Surrogate-model predictions (not simulated directly).

According to ML-r2SCAN, the (100) surface plane of ZnAu₂(SO₄)₄ (C2/m, #12) has a direction-averaged surface stress (tensile positive) of -0.03 N/m.

According to ML-r2SCAN+rVV10, the (010) surface plane of GdSBr (P2₁/c, #14) has a direction-averaged surface stress (tensile positive) of 0.20 N/m.

According to ML-r2SCAN, the (001) surface of Zr5Se4 (I4/m) has a direction-averaged surface stress (tensile positive) of -0.06 N/m.

According to ML-r2SCAN, the (510) surface plane of ThBeSn₄N₃ (C2, #5) has a direction-averaged surface stress (tensile positive) of 0.40 N/m.

At the ML-r2SCAN+U level, the (010) surface plane of Cd₂Sb₃O₈ (P1̄, #2) shows a direction-averaged surface stress (tensile positive) of 0.61 N/m.

At the ML-r2SCAN level, the (0001) surface plane of Sc₂Al₈Pd₅Pb (P6̄m2, #187) shows a direction-averaged surface stress (tensile positive) of 1.35 N/m.

According to ML-r2SCAN, the (111̄) surface plane of Nb₂VO₅ (C2/c, #15) has a direction-averaged surface stress (tensile positive) of 0.02 N/m.

At the ML-r2SCAN+U+rVV10 level, the (001) surface plane of In₂Ir₃F₈ (P1̄, #2) shows a direction-averaged surface stress (tensile positive) of 0.01 N/m.

According to ML-r2SCAN, the (011̄5) surface plane of KGaS₂ (R3̄m, #166) has a direction-averaged surface stress (tensile positive) of 0.47 N/m.

According to ML-r2SCAN+rVV10, the (001) surface of Sr6Ca3Sc4Sb2As8 (Pmmm) has a direction-averaged surface stress (tensile positive) of 0.39 N/m.

At the ML-r2SCAN level, the (011̄2) surface plane of B₆Si (R3̄m, #166) shows a direction-averaged surface stress (tensile positive) of -0.72 N/m.

At the ML-r2SCAN level, the (110) surface plane of Nd₅Ni₆In₁₁ (Cmmm, #65) shows a direction-averaged surface stress (tensile positive) of 1.34 N/m.

According to ML-r2SCAN, the (101̄1) surface plane of Zr₄Ag₂GaAl (R3̄m, #166) has a direction-averaged surface stress (tensile positive) of 1.47 N/m.

According to ML-r2SCAN, the (001) surface plane of Hf₂Hg (I4/mmm, #139) has a direction-averaged surface stress (tensile positive) of 2.35 N/m.

According to ML-r2SCAN, the (001) surface plane of Ba₂AlNbO₆ (C2/m, #12) has a direction-averaged surface stress (tensile positive) of 0.01 N/m.

According to ML-r2SCAN, the (011) surface plane of LaGaAl₂ (Cmcm, #63) has a direction-averaged surface stress (tensile positive) of 0.96 N/m.

According to ML-r2SCAN+U, the (101̄4) surface plane of AgMnF₃ (R3̄c, #167) has a direction-averaged surface stress (tensile positive) of 1.01 N/m.

According to ML-r2SCAN, the (110) surface plane of LaIrSb (F4̄3m, #216) has a direction-averaged surface stress (tensile positive) of 1.32 N/m.

At the ML-r2SCAN level, the (101) surface plane of NbNiGe (Pnma, #62) shows a direction-averaged surface stress (tensile positive) of 1.52 N/m.

At the ML-r2SCAN level, the (101̄0) surface plane of LiBaP (P6₃/mmc, #194) shows a direction-averaged surface stress (tensile positive) of 0.26 N/m.

At the ML-r2SCAN level, the (310) surface plane of BaAl₄Ta₂O₁₂ (I4/m, #87) shows a direction-averaged surface stress (tensile positive) of 1.59 N/m.

At the ML-r2SCAN level, the (510) surface of MgGa (C2/m) shows a direction-averaged surface stress (tensile positive) of 1.13 N/m.

At the ML-r2SCAN level, the (101̄) surface plane of Ac₂ScAlS₆ (P2₁/c, #14) shows a direction-averaged surface stress (tensile positive) of 0.95 N/m.

According to ML-r2SCAN+U, the (100) surface plane of ZnF₂ (P4₂/mnm, #136) has a direction-averaged surface stress (tensile positive) of 0.97 N/m.

At the ML-r2SCAN level, the (110) surface of CrHf2S4 (C2/m) shows a direction-averaged surface stress (tensile positive) of 0.43 N/m.

According to ML-r2SCAN, the (011) surface plane of RbTlGeO₃ (P1̄, #2) has a direction-averaged surface stress (tensile positive) of 0.19 N/m.

According to ML-r2SCAN, the (110) surface of MgMn2AlGe2Au3 (Imm2) has a direction-averaged surface stress (tensile positive) of 1.05 N/m.

According to ML-r2SCAN, the (001) surface of CaSc5N6 (Fmmm) has a direction-averaged surface stress (tensile positive) of 1.75 N/m.

At the ML-r2SCAN level, the (100) surface of V2Pd (P4/nmm) shows a direction-averaged surface stress (tensile positive) of 1.82 N/m.

According to ML-r2SCAN, the (10-10) surface of Zr5RuSb3 (P63/mcm) has a direction-averaged surface stress (tensile positive) of 2.23 N/m.

At the ML-r2SCAN level, the (101) surface plane of Be₂CoReO₆ (I4/m, #87) shows a direction-averaged surface stress (tensile positive) of -1.63 N/m.

At the ML-r2SCAN level, the (001) surface of SrOCuSi3 (Fmmm) shows a direction-averaged surface stress (tensile positive) of 0.17 N/m.